Estimates for ideal, clean interfaces

formula & functional & remark & ideal work of separation [J/m^2] \\
\hline
Zr5Al3C(0001) on MgCu2(111) & ML-predicted r2SCAN+rVV10 & - & 3.5 \\
Mo3Te4(11-20) on Ta3Al2C(110) & ML-predicted r2SCAN+rVV10 & - & 1.9 \\
Li3N(10-10) on CaWO4(101) & ML-predicted r2SCAN+rVV10 & - & 1.2 \\
TiW(110) [bcc (110)] on Au(110) & ML-predicted r2SCAN+rVV10 & - & 3.8 \\
Ga2AsP(112) [zincblende (110)] on ZnSe(110) & ML-predicted r2SCAN+rVV10 & - & 1.4 \\
InTe(110) on CuAlS2(110) & ML-predicted r2SCAN+rVV10 & this method failed a lab check: work of separation & 0.6 \\
NbIr3(110) on Al(100) & ML-predicted r2SCAN+rVV10 & - & 5.5 \\
C2/c Pd5B2(100) on I4/mcm Mo2B(101) & ML-predicted r2SCAN+rVV10 & - & 3.9 \\
Sr3Sn2O7(100) on InP(100) & ML-predicted r2SCAN+rVV10 & - & 1 \\
PdGe(111) on ZrC(100) & ML-predicted r2SCAN+rVV10 & - & 2 \\
CuInSe2(101) on PbO(100) & ML-predicted r2SCAN+rVV10 & - & 0.3 \\
HoHg(110) on Li3Sb(110) & ML-predicted r2SCAN+rVV10 & this method failed a lab check: work of separation & 1.3 \\
HoHg(110) on GdAlO3(001) & ML-predicted r2SCAN+rVV10 & this method failed a lab check: work of separation & 2.1 \\
TaB(010) on PdTe(10-10) & ML-predicted r2SCAN+rVV10 & - & 3.5 \\
Ga(010) on MoSi2(110) (molybdenum disilicide structure) & ML-predicted r2SCAN+rVV10 & this method has passed no lab check, and failed one on pairs that react & 2.3 \\
YCo5(10-10) on Mo3B2(100) & ML-predicted r2SCAN+rVV10 & - & 5.2 \\
PaAs2(001) on Zr3AlN(001) & ML-predicted r2SCAN+rVV10 & - & 2.4 \\
Lu2Sn2O7(110) on Sr2SnS4(010) & ML-predicted r2SCAN+rVV10 & - & 0.8 \\
TaB2(10-11) on SrSe(100) & ML-predicted r2SCAN+rVV10 & this method failed a lab check: work of separation & 1.1 \\
Fm-3m LaSb(100) on I4/mcm Pt3Ge(112) & ML-predicted r2SCAN+rVV10 & - & 2.1 \\
Fd-3m LaNi2(100) on Pnma TiSi(110) & ML-predicted r2SCAN+rVV10 & - & 3.1 \\
Cu(001) on top of MoB2(01−12) (rhombohedral MoB2 type) & ML-predicted r2SCAN+rVV10 & this method has passed no lab check, and failed one on pairs that react & 3.4 \\
I4/mmm TiGa3(001) on I41/amd Sn(101) & ML-predicted r2SCAN+rVV10 & - & 1.8 \\
RbGeI3(110) on ZnCr2O4(110) & ML-predicted r2SCAN+rVV10 & - & 0.7 \\
LaCd(110) on Ti2AlC(0001) & ML-predicted r2SCAN+rVV10 & - & 2.8 \\
TbHg(100) on Ta(110) & ML-predicted r2SCAN+rVV10 & - & 3.1 \\
PdSb2(111) on Hf2N2S(0001) & ML-predicted r2SCAN+rVV10 & this method failed a lab check: work of separation & 1.3 \\
Bi2Te3(0001) on K2SO4(100) & ML-predicted r2SCAN+rVV10 & - & 0.2 \\
Ba2SnO4(001) on Ge(111) & ML-predicted r2SCAN+rVV10 & - & 0.7 \\
YB12(111) on rhombohedral InSe(0001) & ML-predicted r2SCAN+rVV10 & this method failed a lab check: work of separation & 0.3 \\
Co2MnGe(110) on RuIn3(101) & ML-predicted r2SCAN+rVV10 & this method failed a lab check: work of separation & 2.7 \\
MgTe2(100) on CdAs2O6(10-12) & ML-predicted r2SCAN+rVV10 & - & 1 \\